1. Al4Se3 [No. 58], Se_i migration, path: the easiest: ML-r²SCAN+rVV10 on a learned potential's paths migration energy 0.98 eV
2. Ga7O23P5 [No. 1]: ML-r2SCAN meta-GGA static relative permittivity 6.00
3. amorphous indium tin zinc oxide (In0.42Sn0.4Zn0.18O1.61): ML-r2SCAN meta-GGA (remark: a learned potential made the glass) static dielectric constant 15.4
4. Sc3PbTe6(201) surface [No. 12]: ML-r2SCAN meta-GGA E_surf 0.26 J m⁻²
5. kagome CoSn(10-10)/orthorhombic ScAlN2(010) [wurtzite (10-10)] Schottky contact: ML-r²SCAN+rVV10 with HSE06 band edges (remark: this method failed a lab check) Φ_Bn 2.19 eV
6. OsKOBr4 [No. 12]: ML-HSE06 hybrid DFT predicted band gap E_g 0.77 eV
7. Te2CoOsO6 [I4/m], (101) surface: ML-r2SCAN meta-GGA E_surf 0.40 J m⁻²
8. In5CaO8(100) surface [No. 216]: ML-RPBE RPBE-calculated adsorption energy E_ads for CO -0.18 eV